Formula & Symmetry & System & Theory & Remark & Result \\
\hline
C10H5Li2N3O4 & Cc & - & ML-r²SCAN+rVV10 & - & average electron effective mass 7.1 m_e \\
(10-1) Rb4Gd2BiSbF16 surface & P1 & - & ML-DFT-r2SCAN & - & surface formation energy 0.34 J/m^2 \\
Rh4Ge5 & P-4m2 & - & ML-DFT-r2SCAN & - & estimated E_gap 0.00 eV \\
SrPtIn6 & P4/mmm & neutral vacancy on the strontium sublattice, Sr-rich & ML-DFT-r2SCAN & - & defect formation enthalpy ΔHf 2.70 eV \\
TaB2/Si(111) interface, with interfacial Hf & - & - & ML-r²SCAN with HSE06 band edges & this method failed a lab check & electron Schottky barrier 0.42 eV \\
Cd4Te3S & Pmn21 & (021) surface & ML-r²SCAN+rVV10 & - & ionization potential 5.71 eV \\
Si3Ge–amorphous Mg0.8P0.2O1.3 interface & - & - & ML-r²SCAN with hybrid band edges & a learned potential made the glass; this method failed a lab check & conduction band offset (Mg0.8P0.2O1.3 minus Si3Ge) 2.46 eV \\
CrNiRuGa & F-43m & - & ML-DFT-r2SCAN & - & plasma frequency ωp 2.35 eV \\